# Values estimated by a neural network for possibly hypothetical materials (not calculations)

ML-r2SCAN run on Al2Pd9In (space group I4mm) finished: interband imaginary permittivity ε″ at 1.5 eV = 32